Rough figures, taken from calculations and perturbed at random

Calculations on Al incorporated on the Ga sublattice neighboring Al incorporated on the Ga sublattice in hexagonal GaN with approximate DFT-HSE06 yield an association energy (> 0 is attractive) for Al_Ga× + Al_Ga× -> (Al_Ga–Al_Ga)× of 0.63 eV.

With approximate DFT-HSE06, we obtain for Cl incorporated on the O sublattice neighboring a native O interstitial in corundum (Al2O3) an association energy (> 0 is attractive) for neutral defects of 4.02 eV.

Calculations on N incorporated on the O sublattice neighboring Sn incorporated on the Ga sublattice in GaInO4Zn (P2/m) (ordered alloy phase) with approximate DFT-HSE06 yield a (0/+1) CTL above the VBM of 1.61 eV.

Calculations on Be on C's site next to interstitial H in C (Fd-3m) with approximate DFT-HSE06 yield an association energy (> 0 is attractive) for Be_C′ + H_i× -> (Be_C–H_i)′ of 4.15 eV.

Calculations on Ca on Hf's site next to S on O's site in monoclinic HfO2 (P21/c) with approximate DFT-HSE06 yield a (0/+2) CTL below the CBM of 3.83 eV.

Calculations on B incorporated on the Ga sublattice neighboring Cu incorporated on the Ga sublattice in zincblende AsGa with approximate DFT-HSE06 yield a (-2/-1) CTL above the VBM of 0.72 eV.

Calculations on O incorporated on the N sublattice neighboring Sc incorporated on the Al sublattice in wurtzite AlN (P63mc) with approximate DFT-HSE06 yield an association energy (> 0 is attractive) for O_N× + Sc_Al× -> (O_N–Sc_Al)× of 0.91 eV.

Calculations on He hopping between interstitial positions in GeSi (F-43m) (ordered zinc-blende, q=0) with approximate DFT-r2SCAN yield a migration barrier for 3D percolation of 0.33 eV.

With approximate DFT-HSE06, we obtain for N incorporated on the O sublattice neighboring Ti incorporated on the Zr sublattice in baddeleyite (O2Zr) (remark: N_O–Ti_Zr(+5) may not be converged) a (+4/+5) CTL above the VBM of 1.14 eV.